formula  space group  method  hyperbolic bandwidth [eV]
Cu2NbPd6Rh5  P-3  ML-r2SCAN  0.00
Hf2Nb  P42/mcm  ML-r2SCAN  0.00
La2Zn3Zr2  C2/m  ML-r2SCAN  0.00
InPt2S3  P-3m1  ML-r2SCAN  0.00
Ga6NiPt5  Cmmm  ML-r2SCAN  0.00
HoMn  Cmcm  ML-r2SCAN  0.00
Al4Y5Zn  P4/mmm  ML-r2SCAN  0.00
AuLaNb  P4/nmm  ML-r2SCAN  0.00
CoMg2Pt3  P6/mmm  ML-r2SCAN  0.00
CaIn2Pd3  P63/mmc  ML-r2SCAN  0.00
C3Nb5Ti  C2/m  ML-r2SCAN  0.00
Pt6CoNb  Cmmm  ML-r2SCAN  0.00
BaLaNi2Ga4  Amm2  ML-r2SCAN  0.00
Ni2PbSe4  P-1  ML-r2SCAN  0.00
Mg6RhAu2  P3  ML-r2SCAN  0.00
In5MgP4  Pmmm  ML-r2SCAN  0.03
VGaIr6  P4/mmm  ML-r2SCAN  0.00
In2MgSb2  P-3m1  ML-r2SCAN  0.00
Ag2La3Sn4  C2/m  ML-r2SCAN  0.00
Ba3Ta2O7  I4/mmm  ML-r2SCAN  0.36
ORh2Ta  I4mm  ML-r2SCAN  0.30
GeSr2Zn3  Cm  ML-r2SCAN  0.00
NbNi2Se2Sn  P21/m  ML-r2SCAN+rVV10  0.00
Co5Mn2Sn  Amm2  ML-r2SCAN  0.00
PtAu2Sn6  P-31m  ML-r2SCAN+rVV10  0.00
Al4CrIn4Rh4Y2  P3  ML-r2SCAN  0.00
LaSbS  P4/nmm  ML-r2SCAN+rVV10  1.10
PtSc2Se  R-3m  ML-r2SCAN+rVV10  0.00
CdSb4S4  P-3m1  ML-r2SCAN  0.00
Ca3Pt8  C2/m  ML-r2SCAN  0.00
Hf4CuAg  P4/mmm  ML-r2SCAN  0.00
AgGe4La2Sn3  P-4m2  ML-r2SCAN  0.00